Surrogate-model predictions for known or invented materials.

- PtRu₅Zr₆ in Immm, #71, (011) facet: an ML model of the study of adsorption in HSE06 (starting from r²SCAN's structures) ΔE_ads(CO) at the HSE06 level -2.34 eV
- RhSi on c-BN(001): ML-r²SCAN with HSE06 band edges (remark: this method failed a lab check) ΦBn 3.16 eV
- tetragonal CsAuCl₃(001) covered by tetragonal Pb₂ZrTiO₆(110) [perovskite (100)]: ML-r²SCAN+rVV10 (remark: this method failed a lab check) work of separation (WoS) 0.48 J m-2
- tetragonal HgCdTe₂(100) [zincblende (110)] grown on trigonal Te(10-10): ML-r²SCAN+rVV10 with HSE06 band edges ΔEv (HgCdTe₂ relative to Te) -0.29 eV
- amorphous La55Zr33Al12 oxide: ML-r²SCAN+rVV10 (remark: a learned potential made the glass) density 5.72 g/cm^3
- perovskite CoYbO₃, at 300 K: ML-r²SCAN+U κ_lat without phonon-isotope scattering 11.0 W/mK
- GaBa₄O in P4/nmm, #129, (001) facet: ML-r2SCAN γ_surf 0.31 J m-2
- LaAtBrF in R-3m, #166, (01-12) facet: ML-r2SCAN IP 6.14 eV
- LuCo in Pm-3m, (111) surface: an ML model of the study of adsorption in HSE06+D4 (starting from r²SCAN's structures) HSE06-D4 Ead of H -1.11 eV
- Ca23PdSn4O32 in Cmmm: ML-r2SCAN (remark: without LO-TO splitting) highest Γ-point phonon frequency 576 cm-1
- In₂Zn₂YLa in P-3m1, #164: ML-r2SCAN E_form -0.56 eV per atom
- film of crystalline Au₃W on a-Al₂O₃, with 4.5 O/nm² at the interface: ML-r2SCAN (remark: a learned potential made the glass; this method failed a lab check) eWF 5.73 eV